# Estimates from a network trained on simulations for possibly hypothetical materials (not calculations)

Within ML-HSE06, Ba₁₅Hf₄Ti₁₂ZnO₄₈ (R3m) is found to have an estimated energy band gap of 4.30 eV.
Within ML-HSE06, Na₂Sn₂Se₃ (P2₁/c) is found to have an estimated energy band gap of 1.54 eV.
Within ML-HSE06, Sr₅Al₃F₁₉ (I4/m) is found to have an estimated energy band gap of 9.49 eV.
Within ML-HSE06, Sn₃ClF₃ (C2/m) is found to have an estimated energy band gap of 1.94 eV.
NaLiNH (Pnma) was studied in ML-HSE06, where its estimated energy band gap equals 2.66 eV.
Within ML-HSE06, LiSbP₂O₇ (C2) is found to have an estimated energy band gap of 4.82 eV.
NaPb₂ReO₆ (Pa3̄) was studied in ML-GW (G₀W₀@r2SCAN), where its estimated energy band gap equals 3.66 eV.
Li₂ZnAlP₂ (Ibam) was studied in ML-DD-r2SCANH with spin-orbit coupling, where its estimated energy band gap equals 1.41 eV.